Machine-learning estimates, not calculations

| compound | symmetry | system | method | remark | result |
|---|---|---|---|---|---|
| ZnSe (zinc(II) selenide) | - | phosphorus atom occupying a selenium lattice site complexed with a fluorine atom occupying a selenium lattice site (PSe–FSe) | ML-estimated HSE06 | - | binding energy (positive if they attract) (F_Se(+1) + P_Se(+1) → F_Se–P_Se(+2)) 0.08 eV |
| fluorite-type calcium difluoride | - | Au_i diffusion, +1 charge state | ML-r²SCAN | - | migration barrier 1.34 eV |
| HfZrO4 | Pc | Al on Zr's site next to S on O's site, an ordered alloy | surrogate HSE06 | - | binding energy (positive if they attract) (Al_Zr(-1) + S_O(+6) → Al_Zr–S_O(+5)) 3.45 eV |
| rutile titania | - | sodium at an interstitial site complexed with an yttrium atom occupying a titanium lattice site (Na_i–Y_Ti) | ML-estimated HSE06 | shallow levels aren't counted | transition level above valence band (+2/0) 0.37 eV |
| GaP (gallium(III) phosphide) | - | vacancy-assisted diffusion of substitutional arsenic on gallium sites, -1 charge state | ML-HSE06 | - | migration barrier 2.59 eV |
| GaAs (gallium(III) arsenide) | - | potassium at an interstitial site complexed with carbon at an interstitial site (K_i–C_i) | ML-HSE06 | shallow levels aren't counted | transition level above valence band (+1/0) 0.81 eV |
| AlAs (aluminium arsenide) | - | manganese at an interstitial site complexed with an arsenic self-interstitial (Mn_i–As_i) | ML-predicted HSE06 | - | binding energy (positive if they attract) (Fermi level at the valence band's top) -0.28 eV |
| monoclinic zirconium oxide | - | lanthanum atom occupying a zirconium lattice site complexed with a barium atom occupying a zirconium lattice site (LaZr–BaZr) | estimated HSE06 | shallow levels aren't counted | transition level above valence band (-1/-3) 1.87 eV |